Surrogate-model predictions

Compound  Theory  Remark  Result
Cmcm NbB(001) on P63/mmc Sc2O2S(0001)  ML-predicted r²SCAN+rVV10  this method failed a lab check: work of separation  separation work 1.82 J/m^2
Hf3Si2(100) on top of monoclinic BiVO4(010)  ML-predicted r²SCAN+rVV10  this method failed a lab check: work of separation  separation work 2.89 J/m^2
ErMg(111) on top of FePt(100)  ML-predicted r²SCAN+rVV10  -  separation work 3.9 J/m^2
Ru(0001) on top of RbErO2(0001)  ML-predicted r²SCAN+rVV10  this method failed a lab check: work of separation  separation work 0.45 J/m^2
YCu5(10-10) on top of YGe(001)  ML-predicted r²SCAN+rVV10  -  separation work 2.32 J/m^2
HoRh(110) on top of BaNiO3(11-20)  ML-predicted r²SCAN+rVV10  this method failed a lab check: work of separation  separation work 3.96 J/m^2
SrTiO3(110) on top of Rb2PtC2(10-10)  ML-predicted r²SCAN+rVV10  -  separation work 0.47 J/m^2
ErMg(110) on top of MgTe(11-20)  ML-predicted r²SCAN+rVV10  this method failed a lab check: work of separation  separation work 1.11 J/m^2
TiGe2(001) on top of ε-GaSe(0001)  ML-predicted r²SCAN+rVV10  this method failed a lab check: work of separation  separation work 0.42 J/m^2
Pd2Si(11-21) on top of Te2O5(001)  ML-predicted r²SCAN+rVV10  this method failed a lab check: work of separation  separation work 1.43 J/m^2
Ru(0001) on Li2SiO3(100) (lithium metasilicate structure)  ML-predicted r²SCAN+rVV10  this method failed a lab check: a work of adhesion's change between two substrates  ideal work of separation (W_sep) 0.71 J/m^2
Cu2SnTe3(010) on top of NaN3(01-12)  ML-predicted r²SCAN+rVV10  this method failed a lab check: work of separation  separation work 0.2 J/m^2
P63/mmc Ru(10-10) on Pna21 BiInO3(100)  ML-predicted r²SCAN+rVV10  this method failed a lab check: work of separation  separation work 2.24 J/m^2
Tc(10-11) on top of Pt2Si3(0001)  ML-predicted r²SCAN+rVV10  -  separation work 3.86 J/m^2
Fe3Al(100) on top of CuPN2(101)  ML-predicted r²SCAN+rVV10  this method failed a lab check: work of separation  separation work 3.23 J/m^2
HfTe5(010) on top of KBiS2(11-20)  ML-predicted r²SCAN+rVV10  this method failed a lab check: work of separation  separation work 0.26 J/m^2
NaCl(100) on top of LaCuOSe(102)  ML-predicted r²SCAN+rVV10  -  separation work 0.64 J/m^2
I4/mmm TiGa3(112) on Fm-3m HfB12(100)  ML-predicted r²SCAN+rVV10  -  separation work 3.25 J/m^2
CuZn(110)/LiCl(001) (rock salt structure) stack  ML-predicted r²SCAN+rVV10  this method failed a lab check: a work of adhesion's change between two substrates  ideal work of separation (W_sep) 0.32 J/m^2
CuAu(101) on LaInO3(010) (orthorhombic perovskite structure)  ML-predicted r²SCAN+rVV10  this method failed a lab check: a work of adhesion's change between two substrates  ideal work of separation (W_sep) 1.67 J/m^2
TaN(10-10) [P-62m] on top of YCu5(10-10)  ML-predicted r²SCAN+rVV10  -  separation work 4.08 J/m^2
InAs(111)A on top of Li2O(111)  ML-predicted r²SCAN+rVV10  -  separation work 0.34 J/m^2
SrMg(110) on top of InGaO3(0001)  ML-predicted r²SCAN+rVV10  this method failed a lab check: work of separation  separation work 2.9 J/m^2
LiGa(111) on top of CaO2H2(0001)  ML-predicted r²SCAN+rVV10  this method failed a lab check: work of separation  separation work 0.65 J/m^2